{"formula": "Ba1 Sb2 Th1", "sg": "R-3m, No. 166", "xc": "ML-r2SCAN+rVV10", "mh* [m0]": 0.44}
{"formula": "Ca3Al2Cl8", "sg": "C2/m", "xc": "ML-r2SCAN+rVV10", "mh* [m0]": 5.5}
{"formula": "Ca1 F12 V2", "sg": "R3, No. 146", "xc": "ML-r2SCAN+rVV10", "mh* [m0]": 28.6}
{"formula": "Mg4 O16 Ti5 Zr1", "sg": "Cm, No. 8", "xc": "ML-r2SCAN", "mh* [m0]": 3.9}
{"formula": "Li1 P2 S6 Th1", "sg": "P-31c, No. 163", "xc": "ML-r2SCAN+rVV10", "mh* [m0]": 2.33}
{"formula": "Co1 Ge1 Te1", "sg": "Pbca, No. 61", "xc": "ML-r2SCAN", "mh* [m0]": 0.61}
{"formula": "Cl1 Cu1 H6 N4 O7", "sg": "Cmm2, No. 35", "xc": "ML-r2SCAN+rVV10", "mh* [m0]": 10.6}
{"formula": "Cu1 Mn8 O48 Te8 Y7", "sg": "R3, No. 146", "xc": "ML-r2SCAN+U", "mh* [m0]": 14.6}